Machine-learning estimates, not calculations

At the estimated HSE06 level, gallium substituting for molybdenum next to phosphorus substituting for sulfur (GaMo–PS) in 2H-molybdenum disulphide in P63/mmc shows a binding energy Eb (positive means attraction) for neutral defects of 0.87 eV.